Machine-learning estimates for materials that may not exist (not simulated directly)

ML-r²SCAN+rVV10 predicts that a (100)-oriented cubic Hg4TeSe3 surface (space group No. 215) has a surface energy of 0.25 J m⁻².
ML-DFT (r2SCAN) predicts that orthorhombic Li2ReIr2O7 (space group No. 46) has a shear modulus of 81 GPa.
ML-DFT (r2SCAN) predicts that amorphous Si40Y30Ta30 oxynitride with 30% N (remark: a learned potential made the glass) has a predicted bandgap with tail states of 2.92 eV.
ML-DFT (r2SCAN) predicts that ScNi2Ga deposited on AlN(0001) has a specific interfacial energy of 1.38 J m⁻².